Estimated by a model fitted to DFT

{"formula": "diamond cubic Si", "sg": "Fd-3m", "case": "Ag on Si's site next to In on Si's site", "xc": "estimated HSE06", "pair binding energy for neutral defects (isolated defects minus complex) [eV]": 1.4}
{"formula": "ZrO2", "sg": "P21/c", "case": "Al migration by the interstitial mechanism, monoclinic, charge +3", "xc": "ML-predicted r2SCAN", "migration barrier [eV]": 2.24}
{"formula": "cubic ZnS", "case": "complex formed by fluorine on the sulfur site and silver on the zinc site", "xc": "ML-predicted HSE06", "remark": "shallow levels aren't counted", "(2-/0) CTL above the VBM [eV]": 3.13}
{"formula": "4H-SiC", "case": "complex formed by hydrogen at an interstitial site and germanium on the carbon site", "xc": "ML-predicted HSE06", "pair binding energy for Ge_C⁰ + H_i⁺ -> (Ge_C-H_i)⁺ (isolated defects minus complex) [eV]": 0.37}
{"formula": "alpha-Al2O3", "sg": "R-3c", "case": "As on O's site next to Hf on Al's site", "xc": "ML-estimated HSE06", "remark": "shallow levels aren't counted", "(0/+) CTL above the VBM [eV]": 2.99}
{"formula": "ZnSe", "sg": "F-43m", "case": "C migration by the interstitial mechanism, zinc-blende, charge +2", "xc": "surrogate HSE06", "migration barrier [eV]": 0.98}
{"formula": "HfO2", "sg": "Pca21, no. 29", "case": "complex formed by fluorine at an interstitial site and carbon at an interstitial site", "xc": "ML-HSE06", "remark": "shallow levels aren't counted", "(3-/-) CTL above the VBM [eV]": 3.91}
{"formula": "2H-WSe2", "case": "complex formed by cadmium on the tungsten site and aluminum on the tungsten site", "xc": "ML-HSE06", "pair binding energy for Al_W²⁻ + Cd_W⁻ -> (Al_W-Cd_W)³⁻ (isolated defects minus complex) [eV]": -0.01}